Surrogate-model predictions

## Hf0.5Zr0.5O2 in hafnia's polar orthorhombic form, with Hf and Zr in alternate (001) planes, lanthanum at a hafnium site paired with sodium at a hafnium site
estimated HSE06 results
binding energy (positive if they attract) (La_Hf(-1) + Na_Hf(-3) → La_Hf–Na_Hf(-4)): -0.34 eV

## wurtzite AlN in P63mc, nearest-neighbour pair of one Mn atom in an interstitial position and the C_N substitutional defect
ML-estimated HSE06 results
binding energy (positive if they attract) (between neutral defects): 3.09 eV

## α-quartz SiO2 in P3221, Li_Si-K_i pair
ML-estimated HSE06 results
remark: shallow levels aren't counted
(+1/0) level measured from the valence band maximum: 1.19 eV

## zinc-blende InP in F-43m, S at a site normally held by P and Ga on the In sublattice on neighbouring sites
estimated HSE06 results
fixed-charge binding energy for Ga_In(0) + S_P(+1) → Ga_In–S_P(+1): -0.03 eV

## HfO2 in Pca21, Lu occupying one Hf site as a nearest neighbour of one Ti atom in place of a host Hf atom
estimated HSE06 results
binding energy (positive if they attract) (Lu_Hf(0) + Ti_Hf(0) → Lu_Hf–Ti_Hf(0)): 0.24 eV

## monoclinic ZrO2, In occupying one Zr site adjacent to the Y-on-Zr substitution
ML-predicted HSE06 results
energy lowering upon pairing, In_Zr(-1) + Y_Zr(-1) → In_Zr–Y_Zr(-2): -0.12 eV

## diamond, Be on C's site next to Ca on C's site
ML-predicted HSE06 results
complex binding energy, Be_C(-1) + Ca_C(0) → Be_C–Ca_C(-1): 5.2 eV

## rhombohedral LaAlO3, S at an O site next to a Li_i interstitial
estimated HSE06 results
binding energy in the neutral charge state: 0.14 eV

## HfSiO4 in I41/amd, Sr on Hf's site next to a vacancy of Hf
estimated HSE06 results
remark: shallow levels aren't counted
0/-1 ionization level above the VBM: 1.54 eV

## h-BN in P63/mmc, Ta substituting for B next to a Co_i interstitial
estimated HSE06 results
remark: shallow levels aren't counted
transition level above valence band (+3/+2): 1.41 eV

## diamond cubic Si in Fd-3m, I on Si's site next to interstitial Cl
surrogate HSE06 results
binding energy (Fermi level at mid-gap): 0.7 eV

## bulk 2H-WSe2, vacancy left by a missing W atom and substitutional Mn on the W site on neighbouring sites
surrogate HSE06 results
pair binding energy (Mn_W(0) + v_W(-1) → Mn_W–v_W(-1)): 0.83 eV

## BeO, N in interstitial configuration in charge state +3, wurtzite
estimated r2SCAN results
rate-limiting migration barrier: 2.31 eV

## rock-salt MgO, Ga_O substitutional defect directly beside K occupying one Mg site
ML-HSE06 results
energy gain upon Ga_O(+5) + K_Mg(-1) → Ga_O–K_Mg(+4): 3.51 eV

## GaP, I_P–V_P complex [+1], zinc-blende
ML-predicted HSE06 results
migration energy: 3.08 eV

## cubic GaSb, nearest-neighbor pair of tungsten in place of one gallium atom and a tellurium atom occupying an antimony site
estimated HSE06 results
binding energy with pair and constituents neutral: 0.63 eV

## wurtzite GaN, complex of a vacancy on the N site and a C interstitial
surrogate HSE06 results
association energy for v_N(+1) + C_i(0) → v_N–C_i(+1): 2.03 eV

## monoclinic Ga2O3, substitutional Na on the Ga sublattice beside a Ca atom occupying a Ga site
ML-HSE06 results
remark: shallow levels aren't counted
ε(+1/0) measured down from the conduction band edge: 3.52 eV

## orthorhombic Si2N2O, N-site Cl with an adjacent N vacancy in the +3 charge state
ML-HSE06 results
kinetic barrier to long-range diffusion: 4.69 eV

## A-type La2O3, carbon on the oxygen site paired with a Cu_i interstitial
ML-predicted HSE06 results
remark: shallow levels aren't counted
0/-1 ionization level above the VBM: 3.32 eV

## SiC, Ni(C) diffusing via V(C) with charge +1, 3C
ML-r2SCAN results
migration enthalpy: 5.29 eV

## In0.5Ga0.5As, with In and Ga in alternate (001) planes (the real alloy is mostly random), H atom at an interstitial site in charge state -1
surrogate HSE06 results
rate-limiting migration barrier: 0.8 eV

## InGaZnO4 in P2/m, Be on Zn's site next to Mg on In's site, an ordered alloy
estimated HSE06 results
binding energy (attraction positive) for Be_Zn(+1) + Mg_In(0) → Be_Zn–Mg_In(+1): 0.14 eV

## cubic ZnSe, substitutional Na on the Zn sublattice paired with a Cl_i interstitial
ML-predicted HSE06 results
fixed-charge binding energy (q = -1): 0.43 eV